# Properties predicted by machine learning for known or invented materials

Q: What does ML-DFT-r2SCAN give for L12 Co₃Pt?
A: The plasmonic quality −ε1/ε2 at 633 nm is 0.39.